PtGe2 on a 4H-SiC(000-1) substrate; ML-r²SCAN with HSE06 band edges (remark: this method failed a lab check); φBn 1.33 eV
trigonal Al1 Ni3 Se2 Si1 (P-3, No. 147); ML-r²SCAN+rVV10; E_f -0.54 eV per atom
N17H12F4S (P-1); ML-r²SCAN+rVV10; electron effective mass 12.7 m_e
In0.4375Ga0.5625Sb/Al0.125Ga0.875Sb on InP(001); ML-HSE06 with spin–orbit coupling (remark: this method failed a lab check); conduction band offset of the second layer with respect to the first layer 0.26 eV
Fm-3m TaC(100) on Pnma SnSe(100); ML-r²SCAN+rVV10 with HSE06 band edges (remark: this method failed a lab check); φBn 0.02 eV
melilite-type Nd2Be2SiO7 (001), from the bulk band edges; ML-HSE06 hybrid DFT (remark: 4f levels left out); VBM depth below vacuum 5.78 eV
Ta3Au on c-BN(110); ML-r2SCAN meta-GGA; specific interface energy γi 3.50 J/m^2
amorphous SiO2/HfO2 with an oxide layer of 75% Sr and 25% Ta; ML-r2SCAN meta-GGA (remark: a learned potential made the glass; this method failed a lab check; the HfO2 is largely crystalline); threshold voltage shift ΔVth -0.932 V
P-4m2 AlGaAs2(112) [zincblende (110)] on F-43m ZnSe(110); ML-r²SCAN+rVV10 with HSE06 band edges; valence band offset of the film with respect to the substrate 0.83 eV
monoclinic As1 Au1 O1 Se1 (P21, No. 4); ML-r2SCAN meta-GGA; effective mass of a hole (m*h) 1.34 m_e
C49 HfGe2(010)/bixbyite Lu2O3(110) stack; ML-r²SCAN+rVV10 with HSE06 band edges (remark: this method failed a lab check); φBn 1.35 eV
LaPd5 on a 3C-SiC(100) substrate; ML-r²SCAN with HSE06 band edges (remark: this method failed a lab check); φBn 0.68 eV